Approximate values from a learned model for possibly hypothetical materials:

With ML-r2SCAN, we obtain for VCu4 (P2/m) an estimated bandgap energy of 0.00 eV.